Machine-learning estimates, not calculations

ferroelectric orthorhombic HfO2, extra O atom between lattice sites in the first coordination shell of a vacancy left by a missing Hf atom
functional: surrogate HSE06
remark: shallow levels aren't counted
(-2/-4) level measured from the valence band maximum: 2.31 eV